| Crystal | Symmetry | Method | Remark | Result |
|---|---|---|---|---|
| SrLaSc₂Zn₄Ag₂ | Imm2 | ML-r²SCAN | - | transverse sound velocity 1.99 km s⁻¹ |
| glassy Ni–La–Y–Si (74 at.% Ni, 7 at.% La, 5 at.% Y and 14 at.% Si) | - | ML-r²SCAN | a learned potential made the glass | average atomic coordination 11.7 |
| Ge₂Au₂Ga₃ | C2/m | ML-r²SCAN | - | Poisson's ratio ν 0.381 |
| Y2Co3Al5 | C2/c | ML-r²SCAN | - | bulk modulus −V(∂P/∂V) 104 GPa |